Rough figures, taken from calculations and perturbed at random

At the approximate HSE06 level, a Si substitutional on In next to an O interstitial in bixbyite indium oxide [Ia-3, #206] shows a (2+/1+) charge transition level above the VBM of 0.88 eV.

According to approximate HSE06, a H interstitial next to a N interstitial in monoclinic hafnium oxide [P2$_{1}$/c, #14] (remark: H_i–N_i can rearrange into a lower defect) has a (2+/0) charge transition level above the VBM of 1.67 eV.

According to approximate HSE06, an O substitutional on P next to a H interstitial in 3C-gallium phosphide has a (2+/0) charge transition level above the VBM of 0.26 eV.

According to approximate HSE06, a C substitutional on O next to a S substitutional on O in β-gallium oxide [C2/m, #12] (remark: C_O–S_O(+4) may not be converged; the host may rearrange around C_O–S_O(+4)) has a (4+/2+) charge transition level above the VBM of 2.44 eV.

At the approximate HSE06 level, La on Al's site next to Zr on Al's site in alpha-Al2O3 [R-3c] shows a (2+/1+) charge transition level above the VBM of 1.07 eV.

At the approximate HSE06 level, O on P's site next to a vacancy of P in zinc-blende InP [F-43m] (remark: the host may rearrange around O_P–v_P(+2); at or just beyond a band edge in HSE06) shows a (4+/2+) charge transition level above the VBM of 0.11 eV.

According to approximate HSE06, P on Si's site next to P on Si's site in zinc-blende SiGe [F-43m] (an ordered alloy) (remark: P_Si–P_Si(0) can rearrange into a lower defect; P_Si–P_Si can rearrange into a lower defect; at or just beyond a band edge in HSE06) has a (1+/0) charge transition level above the VBM of 1.33 eV.

According to approximate HSE06, N at a substitutional site next to N at a substitutional site in cubic diamond (carbon) has a (1+/0) charge transition level above the VBM of 1.3 eV.

According to approximate HSE06, F on O's site next to a vacancy of Zr in HfZrO4 [Pc] (an ordered alloy) (remark: F_O–v_Zr can rearrange into a lower defect) has a (1-/3-) charge transition level above the VBM of 1.68 eV.

According to approximate HSE06, an oxygen divacancy in α-quartz germanium dioxide [P3$_{1}$21, #152] (remark: v_O–v_O(+2) may not be converged) has a (2+/0) charge transition level above the VBM of 3.22 eV.

According to approximate HSE06, a N substitutional on O next to a Na interstitial in alpha-quartz silica (remark: the host may rearrange around N_O–Na_i(-2); some electrons of N_O–Na_i(-2) may be the host's own) has a (0/2-) charge transition level above the VBM of 7.18 eV.

At the approximate HSE06 level, a Ca substitutional on Al next to the N vacancy in 2H-aluminum nitride shows a (1-/2-) charge transition level above the VBM of 4.99 eV.

At the approximate HSE06 level, a Ca substitutional on Ga next to a Cd substitutional on Ga in wurtzite gallium nitride [P6$_{3}$mc, #186] shows a (1+/0) charge transition level above the VBM of -0.49 eV.

At the approximate HSE06 level, the Si vacancy next to a F interstitial in 4H-silicon carbide (remark: v_Si–F_i(+1) can rearrange into a lower defect; v_Si–F_i can rearrange into a lower defect) shows a (1+/0) charge transition level above the VBM of 0.73 eV.

At the approximate HSE06 level, interstitial H next to interstitial H in BN [F-43m] shows a (2+/0) charge transition level above the VBM of 2.13 eV.

According to approximate HSE06, Si vacancy in diamond cubic Si [Fd-3m] has a (1+/0) charge transition level above the VBM of 0.26 eV.

At the approximate HSE06 level, N on Se's site in 2H-WSe2 [P63/mmc] (remark: at or just beyond a band edge in HSE06) shows a (1+/0) charge transition level above the VBM of 0.58 eV.

At the approximate HSE06 level, a N substitutional on O next to the Mg vacancy in MgO (magnesium oxide) [Fm-3m, #225] (remark: N_O–v_Mg(+5) may not be converged; N_O–v_Mg(+3) can rearrange into a lower defect; N_O–v_Mg can rearrange into a lower defect) shows a (5+/3+) charge transition level above the VBM of 0.18 eV.

According to approximate HSE06, a Ge substitutional on Y next to a N substitutional on O in cubic yttrium oxide has a (0/2-) charge transition level above the VBM of 4.39 eV.

At the approximate HSE06 level, Ta on Zr's site next to a vacancy of O in monoclinic ZrO2 [P21/c] shows a (1+/0) charge transition level above the VBM of 4.48 eV.

At the approximate HSE06 level, Ga at a substitutional site next to N at a substitutional site in diamond-cubic germanium [Fd-3m, #227] shows an acceptor ionization energy (0/1-) of 0.46 eV.